a-SiO2/a-HfO2 interface with Bi–Dy oxide interlayer (cation ratio 75:25) by ML-r2SCAN (remark: a learned potential made the glass; this method failed a lab check; the HfO2 is largely crystalline) => threshold voltage shift -0.648 V
a-SiO2/a-HfO2 interface with Ho–Tb oxide interlayer (cation ratio 75:25) by ML-r2SCAN (remark: a learned potential made the glass; this method failed a lab check; the HfO2 is largely crystalline) => threshold voltage shift -0.359 V
a-SiO2/a-HfO2 interface with Ti–Th oxide interlayer (cation ratio 75:25) by ML-r2SCAN (remark: a learned potential made the glass; this method failed a lab check; the HfO2 is largely crystalline) => threshold voltage shift -0.137 V
a-SiO2/a-HfO2 interface with Ga–B oxide interlayer (cation ratio 75:25) by ML-r2SCAN (remark: a learned potential made the glass; this method failed a lab check; the HfO2 is largely crystalline) => threshold voltage shift 0.097 V
a-SiO2/a-HfO2 interface with B–Ho oxide interlayer (cation ratio 75:25) by ML-r2SCAN (remark: a learned potential made the glass; this method failed a lab check; the HfO2 is largely crystalline) => threshold voltage shift -0.215 V
a-SiO2/a-HfO2 interface with Li–Zr oxide interlayer (cation ratio 75:25) by ML-r2SCAN (remark: a learned potential made the glass; this method failed a lab check; the HfO2 is largely crystalline) => threshold voltage shift -0.739 V
a-SiO2/a-HfO2 interface with Ge–Nb oxide interlayer (cation ratio 75:25) by ML-r2SCAN (remark: a learned potential made the glass; this method failed a lab check; the HfO2 is largely crystalline) => threshold voltage shift -0.105 V
a-SiO2/a-HfO2 interface with Ge–Sn oxide interlayer (cation ratio 75:25) by ML-r2SCAN (remark: a learned potential made the glass; this method failed a lab check; the HfO2 is largely crystalline) => threshold voltage shift -0.081 V
amorphous SiO2/HfO2 with an oxide layer of 75% Ba and 25% Nd by ML-r2SCAN (remark: a learned potential made the glass; this method failed a lab check; the HfO2 is largely crystalline) => threshold voltage shift -1.200 V
amorphous SiO2/HfO2 with an oxide layer of 75% Pr and 25% Mo by ML-r2SCAN (remark: a learned potential made the glass; this method failed a lab check; the HfO2 is largely crystalline) => threshold voltage shift -0.475 V
a-SiO2/a-HfO2 interface with La–Ti oxide interlayer (cation ratio 50:50) by ML-r2SCAN (remark: a learned potential made the glass; this method failed a lab check; the HfO2 is largely crystalline) => threshold voltage shift -0.355 V
amorphous SiO2/HfO2 with an oxide layer of 50% P and 50% Mg by ML-r2SCAN (remark: a learned potential made the glass; this method failed a lab check; the HfO2 is largely crystalline) => threshold voltage shift -0.331 V